Q: What does ML-GW (G0W0@r2SCAN) give for Sb2N3F (#36)?
A: The estimated energy gap is 2.94 eV.

Task: estimate the ML-G0W0 with spin-orbit coupling result for LaAg3Se3 (R-3).
Answer: estimated energy gap 1.75 eV

Q: What does ML-DD-r2SCANH with spin-orbit coupling give for Al3Ga3Ag2As4Se4 (P1)?
A: The estimated energy gap is 1.82 eV.

Q: What does ML-GW (G0W0@HSE06) give for Ca6GaAg3Sb2Se12 (Pmn21)?
A: The estimated energy gap is 1.93 eV.

Task: estimate the ML-HSE06 hybrid DFT result for Au10Ag8Al3F30 (#1).
Answer: estimated energy gap 0.29 eV

Task: estimate the ML-HSE06 hybrid DFT result for NbBr3Cl (#12).
Answer: estimated energy gap 1.83 eV

Q: What does ML-GW (G0W0@r2SCAN) give for Cu2La2CaSrO8 (#4)?
A: The estimated energy gap is 1.43 eV.

Q: What does ML-HSEsol give for CsGaP (Immm)?
A: The estimated energy gap is 0.08 eV.

Q: What does ML-HSE06 hybrid DFT give for CdSr4CO8 (#65)?
A: The estimated energy gap is 3.86 eV.

Task: estimate the ML-HSE06 hybrid DFT result for Cs2CaRuO6 (P21/c).
Answer: estimated energy gap 1.28 eV

Task: estimate the ML-G0W0 with spin-orbit coupling result for Al4Zn8Ga8Te8As9P3 (P-1).
Answer: estimated energy gap 1.79 eV

Q: What does ML-HSE06 hybrid DFT give for LaInSe3 (C2/m)?
A: The estimated energy gap is 1.64 eV.